Surrogate-model predictions for real and hypothetical materials (not simulated directly)

Q: What does an ML model of a dielectric-dependent hybrid + spin-orbit coupling give for the PbTi₀.₅Zr₀.₅O₃/Pb₀.₅Ba₀.₅TiO₃ interface, strained to KSbO₃ (001) (remark: this method failed a lab check)?
A: The VBM of the first layer relative to the second layer is 0.2 eV.